Predictions of a model fitted to DFT for possibly hypothetical materials (not calculations):

We ran ML-r2SCAN on Mg4CuGa [I422] and found that its resistivity–mean free path product (ρλ) is 11.8 ×10⁻¹⁶ Ω m².